Estimated by a model fitted to DFT

{"formula": "MgWO4(−111)–CoAl(110) interface", "xc": "estimated r²SCAN+rVV10", "remark": "this method failed a lab check: a work of adhesion's change between two substrates", "work of separation [J/m²]": 1.1}
{"formula": "PtS2(0001) covered by NdMg2(110)", "xc": "estimated r²SCAN+rVV10", "remark": "this method failed a lab check: work of separation", "work of separation [J/m²]": 2.1}
{"formula": "Ta3B2(100) covered by Nb2B3(010)", "xc": "estimated r²SCAN+rVV10", "work of separation [J/m²]": 5.4}
{"formula": "P63/mmc Ti2AlN(0001) on P63/mmc MoSe2(0001)", "xc": "estimated r²SCAN+rVV10", "remark": "this method failed a lab check: work of separation", "work of separation [J/m²]": 2}
{"formula": "ZrSi2(010) covered by α-W(111)", "xc": "estimated r²SCAN+rVV10", "work of separation [J/m²]": 5}
{"formula": "Y2BiO2(101) covered by NbAs(103)", "xc": "estimated r²SCAN+rVV10", "work of separation [J/m²]": 1}
{"formula": "Xe(100) covered by Pd2B(010)", "xc": "estimated r²SCAN+rVV10", "remark": "this method failed a lab check: work of separation", "work of separation [J/m²]": 0.3}
{"formula": "I4/mmm Y2BiO2(101) on Pm-3m ZrRh3(100)", "xc": "estimated r²SCAN+rVV10", "work of separation [J/m²]": 2.1}
{"formula": "Cu3VS4(110) covered by cubic Pr2O3(110)", "xc": "estimated r²SCAN+rVV10", "work of separation [J/m²]": 1.3}
{"formula": "TiN(100) covered by PtSb(10-11)", "xc": "estimated r²SCAN+rVV10", "work of separation [J/m²]": 1.9}
{"formula": "NbB2(0001) covered by Zr2Ni(101)", "xc": "estimated r²SCAN+rVV10", "work of separation [J/m²]": 5.7}
{"formula": "I4/mmm WSi2(001) on Im-3m Cr(110)", "xc": "estimated r²SCAN+rVV10", "work of separation [J/m²]": 3.8}
{"formula": "Fm-3m PtSn2(111) on R-3m Ba2PCl(01-12)", "xc": "estimated r²SCAN+rVV10", "remark": "this method failed a lab check: work of separation", "work of separation [J/m²]": 0.8}
{"formula": "P63/mmc Co(10-10) on I4/mmm Bi2O2Se(112)", "xc": "estimated r²SCAN+rVV10", "remark": "this method failed a lab check: work of separation", "work of separation [J/m²]": 1.6}
{"formula": "Fd-3m LiGa(100) on P63/mmc AuSn(10-11)", "xc": "estimated r²SCAN+rVV10", "work of separation [J/m²]": 1.8}
{"formula": "monoclinic MoO2(010) covered by In(001)", "xc": "estimated r²SCAN+rVV10", "work of separation [J/m²]": 1}